Estimates, from a fitted model

For each compound: ML-estimated forbidden gap [eV]; ML-estimated thermal conductivity [W m⁻¹ K⁻¹]; ML-estimated volume per atom [Å³]; ML-estimated melting point [K]
CaSiAg2S4 | 2.28, 0.60, 21.0, 1217
CsNb3Mo2O12 | 1.75, 2.41, 14.35, 1674
Zn2ScPS6 | 2.58, 1.66, 20.9, 1270
Ti0.99Co0.01O2 | 3.17, 7.6, 10.65, 2065
Bi14F16Zn | 1.45, 3.21, 20.7, 705
RbBiO3 | 2.26, 2.34, 17.67, 1188
CoBr2O6 | 3.73, 2.49, 14.70, 583
Cd0.75Ba0.25S2 | 2.43, 1.15, 23.3, 1103